Learned estimates of DFT results for materials that may not exist.

ML-r²SCAN run on Ba3ZnIn (Pmc21) finished: shear modulus = 8 GPa
ML-r²SCAN run on Ti₃Mn₁₈Si₆C₃N₅ (P4/mmm) finished: shear modulus = 108 GPa
ML-r2SCAN+rVV10 run on C₂₄H₃₆N₂NiO₈ (P1) finished: shear modulus = 6 GPa
ML-r2SCAN+rVV10 run on Ce₂CoSb₄ (P2₁2₁2) finished: shear modulus = 41 GPa
ML-r²SCAN run on VCrAuSi (F-43m) finished: shear modulus = 42 GPa
ML-r²SCAN run on Ca₃Sn₃O₄ (R3̄m) finished: shear modulus = 35 GPa
ML-r²SCAN run on Zr₂Ir₆P (Fm3̄m) finished: shear modulus = 120 GPa
ML-r2SCAN+U run on Ba₂Li₃(SeO₃)₆ (P2₁/c) finished: shear modulus = 18 GPa
ML-r²SCAN run on Li₅In₄ (C2/m) finished: shear modulus = 24 GPa
ML-r²SCAN run on Cs₃LaV₂O₈ (P3̄m1) finished: shear modulus = 18 GPa
ML-r2SCAN+U run on YCaO3 (C2/c) finished: shear modulus = 52 GPa
ML-r²SCAN run on Ag₂ZnSn (P4/mmm) finished: shear modulus = 15 GPa
ML-r2SCAN+rVV10 run on La₃YSe₆ (R3̄) finished: shear modulus = 14 GPa
ML-r2SCAN+rVV10 run on K₂LiAlP₂ (Ibam) finished: shear modulus = 23 GPa
ML-r²SCAN run on Ca₁₅Cd₁₆WO₁₆Se₁₆ (P1) finished: shear modulus = 28 GPa
ML-HSE06 run on Ag₃NiNbO₅ (P4mm) finished: shear modulus = 28 GPa